Sb(01-12)/single-layer ZrSe2 contact by ML-r2SCAN+rVV10 with HSE06 band edges (remark: this method failed a lab check) => n-type barrier height 0.23 eV
Ti2CCl2/single-layer GeSe contact by ML-r2SCAN+rVV10 with HSE06 band edges (remark: this method failed a lab check) => n-type barrier height 1.42 eV